These calculated values have been blurred a little, so none is exact

formula; symmetry; case; functional; remark; result
wurtzite AlN; P63mc; S on N's site; approximate HSE06; at or just beyond a band edge in HSE06; acceptor ionization energy (0/-) 5.95 eV
quartz-type GeO2; -; complex of a Hf atom occupying a Ge lattice site and a P atom occupying a Ge lattice site; approximate HSE06; -; binding energy (isolated defects minus complex) for neutral defects 0.69 eV
orthorhombic HfO2; Pca2_1, No. 29; complex of a vacancy on the O sublattice and H at an interstitial site; approximate HSE06; the atom fills the vacancy; transition level (3+/+) above E_v 2.19 eV
diamond (C); -; complex of a Be substitutional and a monovacancy; approximate HSE06; -; acceptor ionization energy (0/-) 1.9 eV
alpha-Al2O3; R-3c; Zr on Al's site; approximate HSE06; -; acceptor ionization energy (0/-) 6.96 eV
rhombohedral LaAlO3; R-3c, No. 167; complex of a Si atom occupying an Al lattice site and a Sr atom occupying a La lattice site; approximate HSE06; -; binding energy (isolated defects minus complex) for E_F at midgap 0.18 eV
fcc Pt; -; diffusion of interstitial B; approximate r2SCAN; -; 3D migration energy barrier E_m 1.13 eV
ordered zinc-blende In0.5Ga0.5As; -; diffusion of interstitial Ta, q=+2, unpaired electrons: 1; approximate r2SCAN; The search reached its limit of time before it had tried every likely hop, so a lower path is likelier than usual; migration barrier in the (0 0 1) plane 1.42 eV
diamond cubic Si; Fd-3m; Au on Si's site next to C on Si's site; approximate HSE06; at or just beyond a band edge in HSE06; double acceptor level (-/2-) above E_v 1.44 eV
4H-SiC; P6_3mc, No. 186; complex of a N atom occupying a C lattice site and a P atom occupying a Si lattice site; approximate HSE06; -; binding energy (isolated defects minus complex) for neutral defects 1.55 eV
monoclinic ZrO2; -; complex of a F atom occupying an O lattice site and a Ti atom occupying a Zr lattice site; approximate HSE06; -; binding energy (isolated defects minus complex) for neutral defects 1.54 eV
monoclinic ordered Hf0.5Zr0.5O2; Pc, No. 7; complex of a La atom occupying a Zr lattice site and a La atom occupying a Zr lattice site, compositionally ordered alloy; approximate HSE06; -; binding energy (isolated defects minus complex) for (La(Zr)–La(Zr))²⁻ from La(Zr)⁻ + La(Zr)⁻ -0.19 eV
zinc-blende GaAs; F-43m; Cu on Ga's site next to Si on As's site; approximate HSE06; Cu_Ga–Si_As can rearrange into a lower defect; binding energy (isolated defects minus complex) for E_F at midgap -0.14 eV
monoclinic Ga2O3; -; complex of a Mg atom occupying a Ga lattice site and a S atom occupying an O lattice site; approximate HSE06; -; transition level (3+/+) above E_v 1.57 eV
zinc-blende ZnTe; -; complex of a vacancy on the Zn sublattice and H at an interstitial site; approximate HSE06; v_Zn–H_i(-3) is lower with its parts further apart; binding energy (isolated defects minus complex) for (V(Zn)–H(i))³⁻ from V(Zn)²⁻ + H(i)⁻ -0.43 eV
2H-WSe2; P63/mmc; Cl on Se's site next to P on Se's site; approximate HSE06; -; binding energy (isolated defects minus complex) for neutral defects 1.74 eV
cubic MgO; Fm-3m, No. 225; complex of a Li atom occupying a Mg lattice site and a vacancy on the O sublattice; approximate HSE06; -; binding energy (isolated defects minus complex) for (Li(Mg)–V(O))⁰ from Li(Mg)⁻ + V(O)⁺ 0.92 eV
Ge-I; -; complex of a Ga substitutional and a S substitutional; approximate HSE06; -; binding energy (isolated defects minus complex) for neutral defects 1.15 eV
wurtzite ZnO; P6_3mc, No. 186; complex of an Al atom occupying a Zn lattice site and a vacancy on the Zn sublattice; approximate HSE06; -; binding energy (isolated defects minus complex) for (Al(Zn)–V(Zn))⁺ from Al(Zn)⁺ + V(Zn)⁰ 0.15 eV
cubic BN; -; complex of a Be atom occupying a B lattice site and H at an interstitial site; approximate HSE06; -; binding energy (isolated defects minus complex) for (Be(B)–H(i))²⁻ from Be(B)⁻ + H(i)⁻ -0.38 eV
bixbyite In2O3; Ia-3; Al on In's site next to N on O's site; approximate HSE06; -; acceptor ionization energy (0/-) 1.98 eV
α-quartz SiO2; P3_221, No. 154; complex of a C atom occupying a Si lattice site and K at an interstitial site; approximate HSE06; -; binding energy (isolated defects minus complex) for E_F at midgap 0.52 eV
wurtzite GaN; P6_3mc, No. 186; complex of a Cd atom occupying a Ga lattice site and a Fe atom occupying a Ga lattice site; approximate HSE06; -; binding energy (isolated defects minus complex) for (Cd(Ga)–Fe(Ga))⁺ from Cd(Ga)⁺ + Fe(Ga)⁰ 0.04 eV
hexagonal La2O3; P-3m1, No. 164; C atom occupying a La lattice site; approximate HSE06; "C_La can rearrange into a lower defect; the host may rearrange around C_La(+3)"; transition level (4+/3+) above E_v 0.17 eV
zircon-type HfSiO4; -; complex of an Al atom occupying a Si lattice site and a B atom occupying a Si lattice site; approximate HSE06; Al_Si–B_Si can rearrange into a lower defect; binding energy (isolated defects minus complex) for (Al(Si)–B(Si))²⁻ from Al(Si)⁻ + B(Si)⁻ -0.05 eV
Si2N2O; Cmc21; vacancy of Si next to interstitial H; approximate HSE06; "v_Si–H_i(-3) may not be converged; the host may rearrange around v_Si(-2); v_Si can rearrange into a lower defect"; binding energy (isolated defects minus complex) for (V(Si)–H(i))³⁻ from V(Si)²⁻ + H(i)⁻ 5.03 eV